Estimated by a model fitted to DFT

ML-r2SCAN+rVV10 run on CsAu(110)/B6P(10-11) finished: work per unit area to separate the interface into two free surfaces = 1.21 J/m²
ML-r2SCAN+rVV10 run on Na3As(0001)/SrGeTeO6(0001) finished: work per unit area to separate the interface into two free surfaces = 1.42 J/m²
ML-r2SCAN+rVV10 run on Cu2GeTe3(010)/Ti5Si3(10-10) finished: work per unit area to separate the interface into two free surfaces = 2.32 J/m²
ML-r2SCAN+rVV10 run on Fe2B(101)/ScTe(10-10) finished: work per unit area to separate the interface into two free surfaces = 1.36 J/m²
ML-r2SCAN+rVV10 run on Fm-3m Pt(100) on P63/mmc Ta2AlC(0001) finished: work per unit area to separate the interface into two free surfaces = 7 J/m²
ML-r2SCAN+rVV10 run on Au(111)/TlF(100) (remark: this method failed a lab check: work of separation) finished: work per unit area to separate the interface into two free surfaces = 0.6 J/m²
ML-r2SCAN+rVV10 run on Pm-3m Ni3Si(100) on I4/mmm In(110) finished: work per unit area to separate the interface into two free surfaces = 3.32 J/m²
ML-r2SCAN+rVV10 run on Ti3InN(100)/KF(100) (remark: this method failed a lab check: work of separation) finished: work per unit area to separate the interface into two free surfaces = 0.38 J/m²
ML-r2SCAN+rVV10 run on Nb3Au(100)/PtTe2(0001) finished: work per unit area to separate the interface into two free surfaces = 2.21 J/m²
ML-r2SCAN+rVV10 run on P6/mmm ZrB2(0001) on R-3m NaScO2(10-11) (remark: this method failed a lab check: work of separation) finished: work per unit area to separate the interface into two free surfaces = 1.65 J/m²
ML-r2SCAN+rVV10 run on BaAg5(0001)/TaSe3(10-1) finished: work per unit area to separate the interface into two free surfaces = 1.04 J/m²
ML-r2SCAN+rVV10 run on WSi2(001)/CuInO2(01-12) (remark: this method failed a lab check: work of separation) finished: work per unit area to separate the interface into two free surfaces = 2.19 J/m²
ML-r2SCAN+rVV10 run on Hf(0001)/MoN(10−10) (δ-MoN structure) stack (remark: this method has passed no lab check, and failed one on pairs that react) finished: reversible work per unit area to separate the interface into two free surfaces = 4.33 J/m²
ML-r2SCAN+rVV10 run on ZrRh3(111)/Ta2C(01-11) finished: work per unit area to separate the interface into two free surfaces = 4.31 J/m²
ML-r2SCAN+rVV10 run on Ti(0001)/VN(110) (rock salt structure) stack (remark: this method has passed no lab check, and failed one on pairs that react) finished: reversible work per unit area to separate the interface into two free surfaces = 5.15 J/m²
ML-r2SCAN+rVV10 run on RuAl(110) on PtSi(111) (MnP structure) (remark: this method has passed no lab check, and failed one on pairs that react) finished: reversible work per unit area to separate the interface into two free surfaces = 3.62 J/m²
ML-r2SCAN+rVV10 run on P-31m Ta2N(10-10) on Pnma Nb2C(100) finished: work per unit area to separate the interface into two free surfaces = 3.89 J/m²
ML-r2SCAN+rVV10 run on ZrB2(10-11)/CdTe(100) (remark: this method failed a lab check: work of separation) finished: work per unit area to separate the interface into two free surfaces = 1.7 J/m²
ML-r2SCAN+rVV10 run on Ru(0001)/Ti2N(111) (anti-rutile structure) stack (remark: this method has passed no lab check, and failed one on pairs that react) finished: reversible work per unit area to separate the interface into two free surfaces = 4.02 J/m²
ML-r2SCAN+rVV10 run on Ni2In3(0001)/cubic GaN(100) (remark: this method failed a lab check: work of separation) finished: work per unit area to separate the interface into two free surfaces = 2.89 J/m²
ML-r2SCAN+rVV10 run on PrMg(110)/RbF(100) (remark: this method failed a lab check: work of separation) finished: work per unit area to separate the interface into two free surfaces = 0.36 J/m²
ML-r2SCAN+rVV10 run on Fm-3m Pt(110) on Pm-3m VTc(110) finished: work per unit area to separate the interface into two free surfaces = 5.27 J/m²
ML-r2SCAN+rVV10 run on Tl(0001)/BeAl2O4(100) (olivine structure) stack (remark: this method failed a lab check: a work of adhesion's change between two substrates) finished: reversible work per unit area to separate the interface into two free surfaces = 0.89 J/m²
ML-r2SCAN+rVV10 run on Tm(0001)/LiGa(110) finished: work per unit area to separate the interface into two free surfaces = 2.2 J/m²
ML-r2SCAN+rVV10 run on Sn(100)/Fe(100) finished: work per unit area to separate the interface into two free surfaces = 3.21 J/m²
ML-r2SCAN+rVV10 run on Fm-3m ZrN(100) on P4/mmm FeNi(001) finished: work per unit area to separate the interface into two free surfaces = 2.73 J/m²
ML-r2SCAN+rVV10 run on Ca(001)/MgCO3(10−14) (calcite structure) stack (remark: this method failed a lab check: a work of adhesion's change between two substrates) finished: reversible work per unit area to separate the interface into two free surfaces = 0.66 J/m²
ML-r2SCAN+rVV10 run on Al(111)/TaN-terminated TaN(10−11) (tungsten carbide structure) stack (remark: this method has passed no lab check, and failed one on pairs that react) finished: reversible work per unit area to separate the interface into two free surfaces = 2.92 J/m²
ML-r2SCAN+rVV10 run on Ta5B6(010)/TaON(100) (remark: this method failed a lab check: work of separation) finished: work per unit area to separate the interface into two free surfaces = 1.81 J/m²
ML-r2SCAN+rVV10 run on LaMg3(111)/ScSe(100) finished: work per unit area to separate the interface into two free surfaces = 0.98 J/m²
ML-r2SCAN+rVV10 run on Ni3Ge(100)/cubic ZrO2(110) (remark: this method failed a lab check: work of separation) finished: work per unit area to separate the interface into two free surfaces = 1.94 J/m²
ML-r2SCAN+rVV10 run on P63mc BeO(10-10) on I4/mmm Ca4As2O(001) finished: work per unit area to separate the interface into two free surfaces = 1.33 J/m²